Machine-learning estimates, not calculations

According to surrogate r2SCAN+rVV10, a film of orthorhombic nickel monosilicide (111) on cubic rhodium(110) has a work of separation of 5.33 J m-2.
According to surrogate r2SCAN+rVV10, a film of cubic SrPd₂(100) on cubic lutetium monosulfide (100) has a work of separation of 1.93 J m-2.
According to surrogate r2SCAN+rVV10, a film of rhombohedral Ca₂AsI(101̄4) on rhombohedral boron subarsenide (101̄1) has a work of separation of 1.11 J m-2.
At the surrogate r2SCAN+rVV10 level, a film of trigonal platinum diselenide (0001) on hexagonal BaAgSb(0001) (remark: this method failed a lab check: work of separation) shows a work of separation of 0.62 J m-2.